ML estimates for possibly hypothetical materials.

ML-r²SCAN+rVV10 with HSE06 band edges gives O on the As site (OAs) in monoclinic As2Ba2Ge (space group No. 14) (under the most favorable growth conditions for the defect) (remark: further charges may be stable) an energy of defect formation with the Fermi level at the gap centre of 1.61 eV. ML-r²SCAN gives tetragonal P2Pd2SrY (space group No. 83) a shear modulus of elasticity of 43.5 GPa. ML-r²SCAN gives tetragonal Hf4NRu (110) (space group No. 115) a work function of 3.55 eV. an ML model of the study of adsorption in HSE06+D4 (starting from r²SCAN's structures) gives orthorhombic Dy3Pt3Ru (041) (space group No. 63) a ΔE_ads(CH3) at the HSE06-D4 level of -0.04 eV. ML-r²SCAN+rVV10 gives B0.94Nb0.06O1.19N0.24 glass (remark: a learned potential made the glass) a Young modulus of 54 GPa. ML-r²SCAN with HSE06's shift predicts that amorphous Ge35Sn18Ag47 (remark: a learned potential made the glass; this method failed a lab check) has a predicted Tauc band gap of 0.88 eV. ML-r²SCAN+rVV10 gives monoclinic AgAs3GaInSr (space group No. 10) (for T = 300 K) a phonon thermal conductivity of the isotopically pure crystal of 1.43 W/m-K. ML-RPBE gives cubic Ba2Pd3Se (211) (space group No. 213) a RPBE-calculated adsorption energy E_ads for CO of -1.37 eV. ML-r²SCAN+rVV10 gives monoclinic B18Be15Co2O39Se6 (012) (space group No. 14) an E_vac − E_VBM of 5.83 eV. ML-r²SCAN with HSE06 band edges predicts that Li on Mg's site in Mg2InPN4 (space group Pmn21) (remark: further charges may be stable) has an acceptor level (0/−) above Ev of 1.01 eV. ML-r²SCAN gives hexagonal Ga3Ge2PtY3 (space group No. 189) a K0 of 93 GPa. ML-r²SCAN predicts that monoclinic RuSc2Si2 (space group No. 12) has a predicted energy gap of 0.00 eV.